These calculated values have been blurred a little, so none is exact

## 4H-SiC, S_C-S_C pair
approximate HSE06 results
complex binding energy for total charge +3: -1.31 eV

## monoclinic HfO2, nearest-neighbour configuration of a single In atom replacing Hf and one Ti atom in place of a host Hf atom
approximate HSE06 results
remark: the host may rearrange around In_Hf–Ti_Hf(+1); the host may rearrange around In_Hf(+1)
complex binding energy, In_Hf(+1) + Ti_Hf(0) → In_Hf–Ti_Hf(+1): 0.33 eV

## alpha-quartz SiO2, one Ge atom in place of a host Si atom as a nearest neighbour of Ge at a site normally held by Si
approximate HSE06 results
remark: Ge_Si–Ge_Si(-2) has rearranged away from the named sites; some electrons of Ge_Si–Ge_Si(-2) may be the host's own; the host may rearrange around Ge_Si–Ge_Si(-2)
E(0/-2) − E_VBM: 7.22 eV

## hexagonal La2O3, Y_La-Y_La pair
approximate HSE06 results
remark: a level of Y_La(-1) may be missing
binding energy (positive if they attract) (Y_La(-1) + Y_La(0) → Y_La–Y_La(-1)): -0.13 eV

## silicon, Au on Si's site next to interstitial Si
approximate HSE06 results
remark: Au_Si–Si_i(+1) has rearranged away from the named sites
binding energy evaluated at mid-gap: 3.38 eV